Surrogate-model predictions for real and hypothetical materials (not simulated directly).

Y2W2O7 (P-1); ML-r2SCAN meta-GGA; electronic permittivity by r2SCAN: 6.33